Approximate values: calculated results with some random noise added.

Applied to a sulfur substitutional on oxygen in beta-Ga2O3 (C2/m) (remark: S_O(+4) may not be converged; the host may rearrange around S_O(+4)), approximate DFT-HSE06 gives the (+2/+4) defect level below the bottom of the conduction band as about 2.94 eV.
The (−2/−1) defect level below the bottom of the conduction band obtained with approximate DFT-HSE06 for an aluminum substitutional on silicon paired with a titanium substitutional on silicon in β-N4Si3 is about 1.52 eV.
Q: What is the approximate DFT-HSE06 (+2/+4) defect level below the bottom of the conduction band for S on O's site next to interstitial O in beta-Ga2O3 (C2/m) (remark: S_O–O_i(+4) can rearrange into a lower defect; S_O–O_i(+4) may not be converged; S_O–O_i(+2) has rearranged away from the named sites; the host may rearrange around S_O–O_i(+4))? A: 4.12 eV.
With the approximate DFT-HSE06 functional, the (−2/−1) defect level below the bottom of the conduction band for a hafnium substitutional on lanthanum paired with a strontium substitutional on lanthanum in hexagonal La2O3 works out to about 0.5 eV.
We consider an oxygen substitutional on nitrogen paired with a missing boron atom in h-BN, for which the approximate DFT-HSE06 (−1/0) defect level below the bottom of the conduction band is 3.49 eV.
Within the approximate DFT-HSE06 approximation, the (−2/−1) defect level below the bottom of the conduction band for C on As's site next to a vacancy of Ga in zinc-blende GaAs (F-43m) (remark: C_As–v_Ga can rearrange into a lower defect) takes the value about 0.6 eV.
This section concerns a calcium substitutional on aluminum paired with a missing oxygen atom in alpha-Al2O3 (R-3c), whose (+1/+2) defect level below the bottom of the conduction band in approximate DFT-HSE06 is about 7.76 eV.
For a carbon substitutional on oxygen paired with a fluorine interstitial defect in baddeleyite-type HfO2 (remark: the host may rearrange around C_O–F_i(-1); C_O–F_i can rearrange into a lower defect), the approximate DFT-HSE06 (−1/0) defect level below the bottom of the conduction band is 2.30 eV.
If approximate PBE0 is used for a nitrogen substitutional on oxygen paired with a missing oxygen atom in baddeleyite-type HfO2 (remark: at or just beyond a band edge in HSE06), the resulting (−3/−2) defect level below the bottom of the conduction band is 0.2 eV.
In approximate DFT-HSE06, the (−4/−2) defect level below the bottom of the conduction band associated with a germanium substitutional on silicon paired with a missing silicon atom in beta-N4Si3 (P63/m) (remark: Ge_Si–v_Si(-4) may not be converged; Ge_Si–v_Si can rearrange into a lower defect) is about 2.56 eV.
The short answer is that the approximate DFT-HSE06 (+4/+6) defect level below the bottom of the conduction band for a carbon substitutional on oxygen paired with a sulfur substitutional on oxygen in beta-Ga2O3 (C2/m) (remark: C_O–S_O(+6) may not be converged; C_O–S_O(+4) may not be converged; the host may rearrange around C_O–S_O(+4); the host may rearrange around C_O–S_O(+6)) is about 2.87 eV.
For tin on a lattice site paired with tin on a lattice site in cubic diamond (C) (remark: Sn_C–Sn_C(+1) may not be converged; Sn_C–Sn_C(0) may not be converged), the donor ionization energy (0/+1) expected from approximate DFT-HSE06 is 3.3 eV.
The (+2/+4) defect level below the bottom of the conduction band for a carbon substitutional on oxygen paired with a silicon substitutional on hafnium in monoclinic ordered Hf0.5Zr0.5O2 (Pc, ordered alloy phase), according to approximate DFT-HSE06, is 2.2 eV.
The approximate DFT-HSE06 functional places the (−3/0) defect level below the bottom of the conduction band for a missing yttrium atom in C-type O3Y2 at about 4.24 eV.
